PrPt₄B₄ [P4₂/n]; ML-r2SCAN meta-GGA; lowest unscreened intraband plasma energy over electric-field directions 2.77 eV
TeH₂₉C₂₆NO₂ [Pc]; ML-r2SCAN+rVV10; band gap pressure coefficient -98 meV/GPa
P6₃/mmc Co(0001)/Fm3̄m KCl(100) stack; ML-r2SCAN+rVV10; shortest interatomic distance across the interface 2.61 Å
Sr₄Ti₂V₃CrO₁₆ [I4̄2m]; ML-r2SCAN+U shifted to the HSE06 gap; theoretical maximum power conversion efficiency of a 0.5 μm thick solar cell from direct absorption 17.2 %
SmCoPO [P4/nmm]; ML-r2SCAN meta-GGA; maximum Drude plasma frequency 4.36 eV
Dy₂SnS₅ [Pbam], calculated at 300 K; ML-r2SCAN meta-GGA; coherence contribution to lattice thermal conductivity in percent 6.0
Na₃Li₆Zn₆Cd₂HgH₂₇ [P2₁]; ML-r2SCAN + spin-orbit coupling; CB spin-splitting coefficient α 0.0917 eV Å
Ba3ZnAl4O10 [Pca21]; ML-r2SCAN meta-GGA; band gap pressure coefficient 40 meV/GPa